Machine-learning estimates, not calculations

According to estimated r2SCAN+rVV10, a film of orthorhombic Cr3C2(001) on cubic NaH(100) (remark: this method failed a lab check: work of separation) has a work of interfacial separation of 0.88 J/m^2.

According to estimated r2SCAN+rVV10, a film of hexagonal LaZn5(10-10) on orthorhombic Zr2Se(010) has a work of interfacial separation of 2.42 J/m^2.

According to estimated r2SCAN+rVV10, the V(110)–Mg-terminated MgB2(0001) (aluminium diboride structure) interface (remark: this method has passed no lab check, and failed one on pairs that react) has a work of separation (WoS) of 2.85 J/m^2.

According to estimated r2SCAN+rVV10, Pnma NiSi(111) on P6/mmm TiB2(10-11) has a work of interfacial separation of 3.75 J/m^2.